Values estimated by a neural network for possibly hypothetical materials (not first-principles results).

Q: What does ML-r2SCAN give for orthorhombic Ga2 N4 Sr5 in No. 64?
A: The vibrational free energy (298 K) is -7 meV/atom.

Task: estimate the ML-r2SCAN result for Ti2Al in I41/amd.
Answer: vibrational free energy (298 K) 8 meV/atom

Task: estimate the ML-r2SCAN result for hexagonal Au1 Ge4 N3 in No. 194.
Answer: vibrational free energy (298 K) 24 meV/atom

Q: What does ML-r2SCAN+rVV10 give for orthorhombic Cl22 I5 La9 in No. 63?
A: The vibrational free energy (298 K) is -40 meV/atom.

Q: What does ML-r2SCAN+rVV10 give for tetragonal Co1 Sb2 Ti1 Zn1 in No. 139?
A: The vibrational free energy (298 K) is -30 meV/atom.

Task: estimate the ML-r2SCAN+U result for triclinic Ba12 Ga1 O40 Sr12 V7 in No. 2.
Answer: vibrational free energy (298 K) 11 meV/atom

Q: What does ML-r2SCAN+U give for orthorhombic Cl1 Cr1 O4 P1 in No. 63?
A: The vibrational free energy (298 K) is 60 meV/atom.

Q: What does ML-r2SCAN give for tetragonal O6 Rh2 W1 in No. 87?
A: The vibrational free energy (298 K) is 53 meV/atom.

Q: What does ML-r2SCAN give for cubic Al12 Ru1 Y4 in No. 229?
A: The vibrational free energy (298 K) is 0 meV/atom.

Q: What does ML-r2SCAN+rVV10 give for rhombohedral Fe1 Ga2 Se4 in No. 148?
A: The vibrational free energy (298 K) is -30 meV/atom.

Task: estimate the ML-r2SCAN result for YRh3 in R-3m.
Answer: vibrational free energy (298 K) -33 meV/atom

Task: estimate the ML-r2SCAN+rVV10 result for trigonal Ag1 Br5 Mg2 in No. 143.
Answer: vibrational free energy (298 K) -49 meV/atom

Task: estimate the ML-r2SCAN result for zircon-type TbAsO4.
Answer: vibrational free energy (298 K) 45 meV/atom

Task: estimate the ML-r2SCAN+rVV10 result for triclinic As9 Cd3 La1 Si3 Zn3 in No. 2.
Answer: vibrational free energy (298 K) -27 meV/atom

Task: estimate the ML-r2SCAN result for trigonal Al2 Na10 Ru4 Sn12 Sr3 in No. 164.
Answer: vibrational free energy (298 K) -45 meV/atom

Task: estimate the ML-r2SCAN result for orthorhombic Co5 Ga1 in No. 65.
Answer: vibrational free energy (298 K) -5 meV/atom

Task: estimate the ML-r2SCAN result for hexagonal F2 La2 S1 Te1 in No. 176.
Answer: vibrational free energy (298 K) -21 meV/atom

Task: estimate the ML-r2SCAN result for Bi2O(PO4) in C2/c.
Answer: vibrational free energy (298 K) 29 meV/atom

Task: estimate the ML-r2SCAN result for monoclinic Br4 Cs2 Cu3 O12 P4 in No. 14.
Answer: vibrational free energy (298 K) 29 meV/atom

Q: What does ML-r2SCAN give for triclinic Na8 O20 Pb7 Sr7 Ti1 in No. 2?
A: The vibrational free energy (298 K) is 0 meV/atom.

Q: What does ML-r2SCAN+rVV10 give for cubic ordered Mg0.25Cd0.75S in No. 215?
A: The vibrational free energy (298 K) is -19 meV/atom.

Q: What does ML-r2SCAN+U give for YAlB2O6 in P212121?
A: The vibrational free energy (298 K) is 89 meV/atom.

Q: What does ML-r2SCAN give for orthorhombic In1 La2 Mn1 Se5 in No. 36?
A: The vibrational free energy (298 K) is -50 meV/atom.

Q: What does ML-r2SCAN give for orthorhombic La1 O6 Os3 in No. 65?
A: The vibrational free energy (298 K) is 35 meV/atom.